Surrogate-model predictions

| compound | case | functional | remark | (2-/3-) level relative to the valence band maximum [eV] |
|---|---|---|---|---|
| monoclinic hafnium oxide | Ca-for-Hf substitution next to a Br-for-O substitution | ML-predicted HSE06 hybrid DFT | shallow levels aren't counted | 5.58 |